Neural-network predictions for possibly hypothetical materials:

Calculations on Co2MnZn in Fm-3m with ML-r2SCAN, from the Fermi surface yield a mean intraband plasma frequency of 3.46 eV. Calculations on tetragonal Pt$_{5}$Cu$_{9}$Mn$_{4}$La$_{2}$ in P4/m with ML-r2SCAN meta-GGA yield a formation energy per atom of -0.42 eV per atom. Calculations on monoclinic RuFeV$_{2}$P$_{2}$ in Pm with ML-r2SCAN meta-GGA yield a conduction-band effective mass of 0.53 m_0. With ML-r2SCAN meta-GGA, we obtain for orthorhombic Pu$_{8}$K$_{3}$Cs$_{3}$O$_{24}$ in Pmma a formation energy per atom of -2.76 eV per atom. Calculations on the (010) surface of monoclinic HgLi$_{4}$P$_{2}$ in Cc with ML-r2SCAN+rVV10 yield an ionisation energy of 4.02 eV. Calculations on a neodymium-on-strontium substitution (NdSr) in tetragonal WSrO$_{4}$ in I4$_{1}$/a (in the growth that favours it most) with ML-r2SCAN with HSE06 band edges (remark: further charges may be stable) yield an E$_{form}$ (E$_{F}$ at midgap) of -1.16 eV. Calculations on melt-quenched amorphous Al$_{2}$O$_{3}$–Y$_{2}$O$_{3}$–SiO$_{2}$ (71.8 mol% Al$_{2}$O$_{3}$, 10 mol% Y$_{2}$O$_{3}$, 18.2 mol% SiO$_{2}$) with ML-r2SCAN meta-GGA (remark: a learned potential made the glass) yield a static dielectric constant ε$_{0}$ of 9.1. Calculations on a magnesium-on-gallium substitution (MgGa) in tetragonal GaZn$_{2}$AgSe$_{4}$ in I$\bar{4}$2m with ML-r2SCAN with HSE06 band edges (remark: further charges may be stable) yield an acceptor level (0/1-) above E$_{v}$ of 0.09 eV. Calculations on melt-quenched amorphous B$_{24}$Te$_{76}$ (at.%) with ML-r2SCAN+rVV10 (remark: a learned potential made the glass) yield a modulus of elasticity of 21.0 GPa. With ML-r2SCAN meta-GGA, we obtain for tetragonal Cu$_{4}$CaNa$_{2}$GeO$_{8}$ in I4$_{1}$/a a hole mass of 3.6 m_0. With ML-r2SCAN+rVV10, we obtain for bilayer GeP2S6 (remark: this method failed a lab check) a work of adhesion (W$_{ad}$) of 0.259 J/m2. Calculations on hexagonal Hf$_{4}$TeS$_{7}$ in P6$_{3}$/mmc with ML-r2SCAN+rVV10 yield a formation energy per atom of -1.66 eV per atom. With ML-r2SCAN meta-GGA, we obtain for tetragonal W$_{4}$Mo$_{5}$ in I4/mmm a formation energy per atom of 0.01 eV per atom. With ML-r2SCAN meta-GGA, we obtain for Mn5Zn6Ga6Fe5 in Fm-3 an incompressibility of 104 GPa. With ML-r2SCAN with HSE06 band edges, we obtain for antisite silicon on the cadmium sublattice (SiCd) in trigonal CdAg$_{2}$SiSe$_{4}$ in P321 (in the growth that favours it most) (remark: further charges may be stable) an E$_{form}$ (E$_{F}$ at midgap) of 1.40 eV. Calculations on Ag (111) (Fm$\bar{3}$m) on InPO$_{4}$ (001) (Cmcm) with ML-r2SCAN+rVV10 (remark: this method failed a lab check) yield an ideal work of separation (W$_{sep}$) of 1.25 J/m2. Calculations on melt-quenched amorphous Hf$_{0.67}$Ba$_{0.22}$Al$_{0.11}$O$_{1.36}$N$_{0.24}$ with ML-r2SCAN+rVV10 (remark: a learned potential made the glass) yield an energy of formation from the elements of -3.27 eV per atom. Calculations on rhombohedral Pb$_{2}$In$_{3}$S$_{15}$ in R3m with ML-r2SCAN+rVV10 yield a formation energy per atom of -0.30 eV per atom. With ML-r2SCAN meta-GGA, we obtain for Na3SrNpSnO7 in Fmmm an optical dielectric constant calculated with r2SCAN of 3.72. Calculations on triclinic Co$_{3}$Ca$_{3}$CsO$_{9}$ in P1 with ML-r2SCAN+U (remark: without LO-TO splitting) yield a highest-frequency Γ mode without LO–TO splitting of 689 cm⁻¹. Calculations on Sr6Y13Mg2Mo2 in P-6m2 with ML-r2SCAN meta-GGA yield an average linear thermal expansion coefficient at 300 K of 12.4 10⁻⁶/K. Calculations on triclinic RbHSeO$_{4}$ in P1 with ML-r2SCAN meta-GGA (remark: without LO-TO splitting) yield a highest-frequency Γ mode without LO–TO splitting of 2915 cm⁻¹. With ML-r2SCAN meta-GGA, we obtain for the (001) surface of orthorhombic HfK$_{2}$O$_{3}$ in Pnma an ionisation energy of 4.30 eV. With ML-r2SCAN with HSE06's shift, we obtain for melt-quenched amorphous (Ta$_{2}$O$_{5}$)$_{0.364}$(HfO$_{2}$)$_{0.571}$(Nb$_{2}$O$_{5}$)$_{0.064}$ (remark: a learned potential made the glass; this method failed a lab check) a predicted Tauc-plot optical bandgap of 4.59 eV. With ML-r2SCAN meta-GGA, we obtain for Ag alloyed with Mg (T = 600 K) a Gibbs energy of GB segregation of -0.14 eV. With ML-r2SCAN meta-GGA, we obtain for amorphous S82Mg18 oxynitride with 9% N (remark: a learned potential made the glass) a form. energy of -2.09 eV per atom. With ML-r2SCAN meta-GGA, we obtain for Mg in Ag at 550 K a Gibbs energy of GB segregation of -0.14 eV. With ML-RPBE, we obtain for the (001) surface of monoclinic Se$_{4}$AgAu in Cm an E$_{ads}$ of NH (RPBE) of 1.53 eV. Calculations on orthorhombic SnCr$_{2}$HfS$_{2}$O$_{16}$ in Cmmm with ML-r2SCAN+rVV10 yield a conduction-band effective mass of 4.9 m_0. Calculations on monoclinic AgS$_{3}$ in C2 with ML-r2SCAN meta-GGA yield a hole mass of 0.95 m_0. With ML-r2SCAN+rVV10, we obtain for triclinic Th$_{2}$Y$_{6}$Sr$_{2}$Na$_{4}$Te$_{17}$ in P$\bar{1}$ a conduction-band effective mass of 0.70 m_0. Calculations on the (010) surface of monoclinic Sn$_{4}$Zn$_{3}$ in C2/m with ML-r2SCAN meta-GGA yield a surface energy per unit area of 0.52 J/m2.